# Predictions of a model fitted to DFT for real and hypothetical materials

When ZnClSF5 [P1] is calculated with ML-r2SCAN+U and HSE06, the hydrostatic d coefficient magnitude is 7.84 pC/N.

When Ge1 Hg1 O4 Tl2 [R3m] is calculated with ML-r2SCAN+rVV10 and r2SCAN, the hydrostatic d coefficient magnitude is 4.32 pC/N.

We ran ML-r2SCAN+U and HSE06 on Ba1 Bi3 Fe3 Se12 Ti1 [R3] and found that its hydrostatic d coefficient magnitude is 10.08 pC/N.

We ran ML-r2SCAN+rVV10 and r2SCAN on ZnCd3Se4 [P-43m] and found that its hydrostatic d coefficient magnitude is 0.00 pC/N.

When SrSnS2 [Pm] is calculated with ML-DFT (r2SCAN), the hydrostatic d coefficient magnitude is 9.22 pC/N.

We ran ML-DFT (r2SCAN) on P4 Sn3 [P-43m] and found that its hydrostatic d coefficient magnitude is 0.02 pC/N.

We ran ML-r2SCAN+rVV10 and r2SCAN on Be1 N4 Sn2 Zn1 [I-4] and found that its hydrostatic d coefficient magnitude is 0.00 pC/N.

When CdIn2Te2Se2 [P1] is calculated with ML-r2SCAN+rVV10 and r2SCAN, the hydrostatic d coefficient magnitude is 0.64 pC/N.

We ran ML-r2SCAN+rVV10 and r2SCAN on Cu2 Hg1 Sn1 Te4 [P21] and found that its hydrostatic d coefficient magnitude is 0.52 pC/N.

We ran ML-DFT (r2SCAN) on S11 Sr4 Y4 [P1] and found that its hydrostatic d coefficient magnitude is 3.29 pC/N.

When Ga1 Gd3 Ni1 S7 [P63] is calculated with ML-r2SCAN and HSE06, the hydrostatic d coefficient magnitude is 5.02 pC/N.

We ran ML-DFT (r2SCAN) on Ba1 O6 Pt1 Te1 [P312] and found that its hydrostatic d coefficient magnitude is 0.00 pC/N.

When SrMg2Ga2N4 [Cm] is calculated with ML-DFT (r2SCAN), the hydrostatic d coefficient magnitude is 1.01 pC/N.

When SrAl3Fe3TiS12 [R3] is calculated with ML-r2SCAN+U and HSE06, the hydrostatic d coefficient magnitude is 3.47 pC/N.

We ran ML-r2SCAN+rVV10 and r2SCAN on Ag1 In5 S8 [F-43m] and found that its hydrostatic d coefficient magnitude is 0.00 pC/N.

We ran ML-DFT (r2SCAN) on Bi1 In1 Ni2 Sc2 [I-42d] and found that its hydrostatic d coefficient magnitude is 0.04 pC/N.

When Ge4 S6 Si1 [Cc] is calculated with ML-r2SCAN+rVV10 and r2SCAN, the hydrostatic d coefficient magnitude is 14.25 pC/N.

We ran ML-DFT (r2SCAN) on SnGa4S7 [Pmn21] and found that its hydrostatic d coefficient magnitude is 2.53 pC/N.

When In7 Sb1 Se20 [Cm] is calculated with ML-r2SCAN+rVV10 and r2SCAN, the hydrostatic d coefficient magnitude is 10.14 pC/N.

We ran ML-r2SCAN+rVV10 and r2SCAN on LiHg2AlSe4 [I-42m] and found that its hydrostatic d coefficient magnitude is 0.00 pC/N.

When I1 Ni1 O6 Sr1 [P312] is calculated with ML-DFT (r2SCAN), the hydrostatic d coefficient magnitude is 0.15 pC/N.

When Al1 Ba1 Gd3 S7 [P63] is calculated with ML-r2SCAN and HSE06, the hydrostatic d coefficient magnitude is 7.41 pC/N.

When As3 Ga4 In2 Sb3 [P21] is calculated with ML-r2SCAN+rVV10 and r2SCAN, the hydrostatic d coefficient magnitude is 0.30 pC/N.

We ran ML-r2SCAN+rVV10 and r2SCAN on Al1 Ga1 Se3 [Cmc21] and found that its hydrostatic d coefficient magnitude is 1.38 pC/N.

We ran ML-PBEsol+U on silver pyrotungstate [Fdd2] and found that its hydrostatic d coefficient magnitude is 2.59 pC/N.

When Na4 Nb7 O33 Sb7 W1 [Pmn21] is calculated with ML-r2SCAN+U and HSE06, the hydrostatic d coefficient magnitude is 16.59 pC/N.

We ran ML-PBEsol+U on Al1 O6 Sr1 Ta1 [P312] and found that its hydrostatic d coefficient magnitude is 0.01 pC/N.

When N5 Si3 Y1 [P212121] is calculated with ML-DFT (r2SCAN), the hydrostatic d coefficient magnitude is 0.28 pC/N.

We ran ML-r2SCAN+rVV10 and r2SCAN on As1 Ba1 K1 [P-6m2] and found that its hydrostatic d coefficient magnitude is 0.34 pC/N.

We ran ML-DFT (r2SCAN) on In1 Ir2 Sb1 V2 [I-42d] and found that its hydrostatic d coefficient magnitude is 0.11 pC/N.

We ran ML-r2SCAN+U and HSE06 on Fe1 Ge2 O7 Ra2 [P63cm] and found that its hydrostatic d coefficient magnitude is 1.70 pC/N.